Learned estimates of DFT results for real and hypothetical materials.

Formula & Symmetry & Functional & Result \\
\hline
CeHf6O14 & P21/m & ML-r2SCAN+rVV10 & cohesion energy 7.79 eV atom⁻¹ \\
tetragonal Sc₆CaPt₅ & P4₂/mmc & ML-DFT-r2SCAN & estimated band gap in the presence of spin-orbit coupling 0.00 eV \\
monoclinic SrSi₂B₂O₈ & C2/m & ML-DFT-r2SCAN & summed IR intensity ΣI_IR 11328 km/mol \\
AgInSiSe4 & I-4 & ML-r2SCAN+rVV10 & elastic stiffness C44 23.0 GPa \\